Learned estimates of DFT results for possibly hypothetical materials (not first-principles results).

ML-r2SCAN+rVV10 gives Li3Hf3Mg3UN9 in C2 a bulk modulus B of 157 GPa.